Estimates for ideal, clean interfaces

At the ML-estimated r2SCAN+rVV10 level, scandium trialuminide (111) covered by lanthanum tristannide (111) shows an interface separation energy of 1.72 J m-2.
According to ML-estimated r2SCAN+rVV10, KNdS2(10-11) covered by bismuth(0001) (remark: this method failed a lab check: work of separation) has an interface separation energy of 0.25 J m-2.